Rough figures, taken from calculations and perturbed at random

1. zinc-blende GaAs in F-43m, Be on Ga's site next to a vacancy of As: approximate HSE06 (remark: v_As can rearrange into a lower defect) pair binding energy (Be_Ga(-1) + v_As(+1) → Be_Ga–v_As(0)) 0.17 eV
2. fcc Cu, Ga_Cu–V_Cu pair: approximate r2SCAN long-range migration barrier (in all three dimensions) 0.38 eV
3. bulk 2H-WS2, S monovacancy directly beside a single S vacancy: approximate HSE06 binding energy at E_F = the valence band's top -0.09 eV
4. wurtzite AlN in P63mc, carbon on the nitrogen site paired with a vacancy on the nitrogen site: approximate HSE06 thermodynamic +2/+1 level above the valence band 1.43 eV